pretty sure the ML-estimated bulk modulus of YbMn is 51 GPa
Update: Ba3.8Nd0.2Bi3 ML-estimated forbidden gap is 0.03 eV.
Assume the ML-estimated shear modulus of La4Si3 is 37.3 GPa.
The ML-estimated dielectric constant of Ag0.94Na0.06SbO3 is 14 (room temperature).
Cs2LiGdF6 (RT): ML-estimated E_g = 8.6 eV
The ML-estimated total thermal conductivity exhibited by TiPtO4 is 6.6 W m⁻¹ K⁻¹.
Among its properties, Nb2S6Zn has an ML-estimated ε_0 of 11.
In Zr0.98Nb0.02B2 the ML-estimated volume per atom is 10.34 Å³ at room temperature.
At ambient conditions the ML-estimated band gap of Co2.23Al0.77O4 is 2.2 electron volts.
A: Li0.24Na0.06TaS2 has an ML-estimated room-temperature thermal conductivity of 0.0212 W/(cm K).
Property summary for Na3HoAs2: ML-estimated Debye temperature Θ_D, 263 kelvin.
The ML-estimated high-frequency dielectric constant of Hg2C2Cl2O is roughly 3.8.
By comparison, the ML-estimated formation enthalpy per atom of Cd2N6 is 0.61 eV/atom.
The accepted ML-estimated electronic dielectric constant of Ca5Si2P6 (Pbam) is 6.2.
Example 2.3. ZnC3 has an ML-estimated enthalpy of formation of 0.45 eV atom⁻¹.
# room-temperature ML-estimated thermal conductivity for HoMgSnAs3
value = '0.019 W/(cm K)'